Estimates, from a fitted model

For each compound: ML-estimated unit-cell parameter a [Å]; ML-estimated thermal conductivity λ [W/mK]; ML-estimated enthalpy of formation [eV per atom]
tetragonal Sr₂Al₃As₂O₂ (space group I4/mmm, #139) is 4.066, 3.30, -1.80
cubic Ce₂₁Fe₈C₁₂N₇ (space group Fm3̄m, #225) is 9.13, 2.47, -0.80
cubic V₃Rh₀.₈₇Co₀.₁₃ (space group Pm3̄n, #223) is 4.945, 22.8, -0.31
Tm0.46Dy0.54Al2 (space group Fd-3m) is 7.69, 16.4, -0.54
rhombohedral MgGe(BS₃)₂ (space group R3̄, #148) is 6.119, 3.08, -0.75
hexagonal KBaRe₃O₁₂ (space group P6₃/m, #176) is 7.76, 1.55, -2.04
cubic TbBe₁₃ (space group Fm3̄c, #226) is 9.76, 47.6, -0.18
CsSn0.04Ge0.96Br3 (space group R3m) is 8.02, 0.435, -1.29
Gd0.06Y1.94O3 (space group Ia-3) is 11.24, 9.1, -3.96
trigonal KRbPtC₂ (space group P3̄m1, #164) is 5.167, 2.56, -0.14
hexagonal Nd₁₆.₃Ta₀.₆Co₆₈.₉Ge₀.₁₄₂Cu₁₄.₀₅₈ (space group P6/mmm, #191) is 5.301, 15.8, -0.11
hexagonal La₃RuBi₅ (space group P6₃/mcm, #193) is 10.32, 4.26, -0.79
trigonal K₂Mg₃SiP₄ (space group P3̄m1, #164) is 5.121, 3.32, -0.75
cubic Na₂MoSO₆ (space group P2₁3, #198) is 8.02, 1.74, -1.93
cubic Ni₀.₁₆Cu₀.₈₄Fe₂Se₄ (space group Fd3̄m, #227) is 9.30, 2.31, -0.38
cubic CrCsF₆Mn (space group Fd3̄m, #227) is 10.69, 1.58, -3.05
tetragonal GdAl₂Ir₅ (space group I4/mmm, #139) is 5.203, 14.0, -0.71
cubic Co₄TiSe₄ (space group F4̄3c, #219) is 9.26, 1.97, -0.55
tetragonal LiFeOHSe (space group P4/nmm, #129) is 3.966, 2.40, -1.14
tetragonal Cs₃FeCl₅ (space group I4/mcm, #140) is 9.91, 0.72, -1.95
Ba2Mn2Sn (space group P4/mbm) is 6.86, 1.56, -0.35
Pb1.37In0.63Pd (space group I4/mcm) is 7.12, 18.3, -0.33
YNiP (space group F-43m) is 4.289, 14.5, -1.26
MnSnPt0.23Co0.77 (space group F-43m) is 6.267, 7.0, -0.20
tetragonal SnFe₂Rh₂ (space group P4/mbm, #127) is 5.611, 19.2, -0.27
rhombohedral Ga₂.₇Fe₀.₃Bi₅Cl₁₂ (space group R3c, #161) is 12.40, 0.61, -1.05
hexagonal Na₃GdGa₃As₃O₁₅ (space group P6₃/m, #176) is 9.53, 2.50, -2.17
tetragonal Sm₀.₁Gd₁.₉MgSi₂ (space group P4/mbm, #127) is 7.79, 4.78, -0.73
tetragonal Nb₀.₂Y₀.₈As (space group I4₁md, #109) is 6.84, 4.86, -1.39
tetragonal GeTaV (space group I4/mmm, #139) is 3.940, 13.8, -0.41
tetragonal Lu₀.₁₆Yb₀.₈₄VO₄ (space group I4₁/amd, #141) is 7.46, 4.16, -3.15
rhombohedral SrMnFeLaO₆ (space group R3̄c, #167) is 5.382, 3.00, -2.71